| formula | symmetry | case | functional | remark | result |
|---|---|---|---|---|---|
| CrPd6Al | Cmmm | - | ML-DFT (r2SCAN) | - | plasma energy ħω_p 3.3 eV |
| Mg21Al7Cu2Au | P3m1 | Al–Mg exchange defect, charge: 0 | ML-DFT (r2SCAN) | - | defect formation energy E_form of a closely spaced antisite pair 0.0 eV |
| Ag7TaS6(010) slab | Cm | from the bulk band edges | ML-r2SCAN+rVV10 | - | ionization energy 6.0 eV |
| Nb5TcNi2B6 | Amm2 | - | ML-DFT (PBEsol) | - | room-temperature resistivity 35 μΩ·cm |
| Na2Mg2S3 | C2/c | - | ML-DFT (r2SCAN) | - | effective hole mass 2.0 m0 |
| BiSiTe3 | R-3 | As on the Te site | ML-r2SCAN+rVV10 with HSE06 band edges | further charges may be stable | charge-state transition level (-/0) referenced to the VBM 0.0 eV |
| Pr9SnBi3O20 | C222 | - | ML-hybrid DFT (HSE06) | - | ion-clamped dielectric constant 4.2 |
| CuBe2NiTe4 | I-42m | - | ML-r2SCAN and r2SCAN+rVV10 | - | static dielectric constant ε_0 12 |